Provenance: each value below was estimated by a machine-learned model emulating the named method, and none was calculated or measured. Some random noise has been added.

The interfacial segregation energy (energy at the preferred interface site, taking the semiconductor interior as zero) obtained with ML-predicted r2SCAN for an extra Nb atom between lattice sites sitting between the amorphous HfO2 film and the Si(001) surface (remark: an idealized interface; a learned potential made the glass) is 0.44 eV.
The ML-predicted r2SCAN prediction for the segregation energy (best interface site versus semiconductor bulk, negative values favour pile-up) of one S atom in an interstitial position at the Si(001) face beneath a layer of NbCo2Ga (relaxed from COD 1524143) (remark: an idealized interface) is -1.8 eV.
The entry for Cd(0001) on Mo-ended cubic perovskite-type SrMoO3(001) with an amount of F equivalent to 0.17 ML trapped beneath the film (remark: not checked against measurements) records the ML-predicted r2SCAN work of separation (relaxed separated slabs minus the joined interface, per unit area, with the impurity on its preferred side) as 0.4 J/m2.
Note that the ML-predicted r2SCAN+rVV10 relaxed work of separation (cost per unit area of detaching the film, with the impurity on the more favourable face) for a film of Ag(111) on SiO2(111) (α-cristobalite structure) with Cl at an areal density of 10.5 nm^-2 at the interface (remark: this method failed a lab check: a work of adhesion's change between two substrates) is 0.48 J/m².
Next is Si occupying one Ge site with interstitial Au as its nearest neighbour in Ge (Fd-3m), where ML-predicted HSE06 puts the defect-pair binding energy (all species neutral, positive for attraction) at 0.5 eV.
We consider a dopant-vacancy complex of composition C2BiV in silicon, for which the ML-predicted HSE06 total binding energy (neutral cluster relative to all its separate neutral parts, positive if bound) is 3.14 eV.
The ML-predicted r2SCAN prediction for the segregation energy of an extra Pd atom between lattice sites at the buried interface of Ni2Si-covered Ge(110) (remark: an idealized interface) is -1.5 eV.
Modelling a vacant site bordered by four Zn in substitutional positions in Si (Fd-3m) with the S interstitial attached with ML-predicted HSE06, one finds that the incremental binding energy (separate cluster and interstitial minus the combined complex, all neutral) is 5.2 eV.
